Rough figures, taken from calculations and perturbed at random.

For reference, the approximate HSE conduction band offset (Si0.5Ge0.5 less Ge) for the interface of Si0.5Ge0.5 on Ge(001) (remark: the alloy is an ordered stand-in) is -0.36 eV.
As for the interface of Ge on Si(001), the conduction band offset (Ge less Si) with approximate HSE comes out at about 0.2 eV.
Within approximate r²SCAN, the conduction band offset (In0.5Ga0.5P less GaAs) for the interface of In0.5Ga0.5P on GaAs(001) comes to about 0.29 eV.
The approximate HSE value of the conduction band offset (Si less Si0.75Ge0.25) for the interface of Si on Si0.75Ge0.25(001) (remark: the alloy is an ordered stand-in) is -0.15 eV.
The approximate HSE value of the conduction band offset (In0.5Ga0.5As less InP) for the In₀.₅Ga₀.₅As/InP(001) heterojunction is about -0.4 eV.
Approximate HSE conduction band offset (Al0.25Ga0.75As less GaAs) for the Al₀.₂₅Ga₀.₇₅As/GaAs(001) heterojunction: 0.2 eV.
The approximate HSE value of the conduction band offset (In0.25Ga0.75N less GaN) for the interface of In0.25Ga0.75N on GaN(0001) is about -0.56 eV.
[approximate r²SCAN] The conduction band offset (In0.25Ga0.75N less GaN) for the interface of In0.25Ga0.75N on GaN(0001) is -0.4 eV.
The approximate r²SCAN prediction for the conduction band offset (Si0.5Ge0.5 less Si) of the interface of Si0.5Ge0.5 on Si(111) (remark: the alloy is an ordered stand-in) is 0.04 eV.
Approximate HSE puts the conduction band offset (Si less Si0.75Ge0.25) for the interface of Si on Si0.75Ge0.25(001) (remark: the alloy is an ordered stand-in) at about 0.04 eV.
For the In₀.₂₅Ga₀.₇₅As/GaAs(001) heterojunction, approximate r²SCAN gives the conduction band offset (In0.25Ga0.75As less GaAs) as -0.25 eV.
The value we adopt for the approximate r²SCAN conduction band offset (Si0.75Ge0.25 less Si) of the interface of Si₀.₇₅Ge₀.₂₅ grown on (001) silicon (remark: the alloy is an ordered stand-in) is 0.01 eV.
Within approximate r²SCAN, the conduction band offset (In0.5Al0.5As less InP) for the In₀.₅Al₀.₅As/InP(001) heterojunction comes to 0.28 eV.
With the approximate r²SCAN functional, the conduction band offset (Si0.75Ge0.25 less Si) for the interface of Si₀.₇₅Ge₀.₂₅ grown on (001) silicon (remark: the alloy is an ordered stand-in) works out to about 0.04 eV.
Evaluating the conduction band offset (Si0.5Ge0.5 less Si) for the interface of Si₀.₅Ge₀.₅ grown on (001) silicon (remark: the alloy is an ordered stand-in) with approximate HSE gives 0.12 eV.
Method: approximate HSE; property: conduction band offset (In0.25Ga0.75As less GaAs); structure: the In₀.₂₅Ga₀.₇₅As/GaAs(001) heterojunction; value: -0.16 eV.
